Rough figures, taken from calculations and perturbed at random

Q: What does approximate HSE06 give for the Hf_In-N_O complex in bixbyite In2O3 (remark: Hf_In–N_O(+5) has rearranged away from the named sites; Hf_In–N_O(+5) may not be converged; Hf_In–N_O(+3) has rearranged away from the named sites)?
A: The transition level below conduction band (+5/+3) is 2.12 eV.